Within ML-r²SCAN, Mn9Ga2SnGe8 (P4/nmm) is found to have an incompressibility of 82 GPa.

Within ML-r²SCAN, Sc11SiB3S8 (C2/m) is found to have an incompressibility of 100 GPa.